In place of calculations or measurements, all entries below give a machine-learned model's estimate of what the named method would yield. Some random noise has been added.

If estimated DFT (r2SCAN) is used for an interstitial scandium atom at the interface of Mg on SiGe(100) (remark: an idealized interface), the resulting segregation energy (energy change on moving the dopant from inside the semiconductor to its most stable interface site) is -2.1 eV.
The estimated DFT (r2SCAN) data give the segregation energy per dopant atom for germanium on a host lattice site at the Ga/Si(111) interface (remark: an idealized interface) as 0.0 eV.
Note on an interface between SrSi and SiGe(110) containing one nitrogen atom in place of a host Si atom (remark: an idealized interface): minimum segregation energy (interface minus semiconductor interior, at the most favourable site) with estimated DFT (r2SCAN) is -2.23 eV.
Based on estimated DFT (r2SCAN), the interface segregation energy (referenced to the dopant inside the semiconductor, negative if the best interface site attracts it) for interstitial titanium at the Si(110) face beneath a layer of ZrGa (relaxed from COD 1522708) (remark: an idealized interface) is estimated at about -1.6 eV.
Next is the Hf3Si2/Si(111) heterointerface hosting substitutional sulfur on the Si site (remark: an idealized interface), where estimated DFT (r2SCAN) puts the interfacial segregation energy at -2.2 eV.
The value we adopt for the estimated DFT (r2SCAN) dopant segregation energy of arsenic occupying one Si site where La (fcc) meets Si(111) (remark: an idealized interface) is about -0.8 eV.
Q: What is the estimated DFT (r2SCAN) segregation energy (best interface site versus semiconductor bulk, negative values favour pile-up) for interstitial nitrogen at the junction of LaSe and SiGe(100) (remark: an idealized interface)? A: -2.3 eV.
The entry for the zirconium interstitial at an interface site in the Mg/Ge(100) stack (remark: an idealized interface) records the estimated DFT (r2SCAN) interfacial dopant segregation energy as -1.1 eV.
The table lists the estimated DFT (r2SCAN) dopant segregation energy (positive if the dopant prefers the semiconductor interior to every interface site) for the F_i defect at the junction of YTe and Si(111) (remark: an idealized interface) as -3.3 eV.
Density functional theory with estimated DFT (r2SCAN) puts the energy of segregation (dopant at the optimal interface site minus dopant in the semiconductor) for a single palladium interstitial at the Si(111) face beneath a layer of ScSi (remark: an idealized interface) at -0.87 eV.
Checked the estimated DFT (r2SCAN) interface segregation energy (lowest-energy interface site minus semiconductor bulk site) for one carbon atom in an interstitial position at the Sc5Si3/SiGe(100) interface (remark: an idealized interface) and got -2.88 eV.
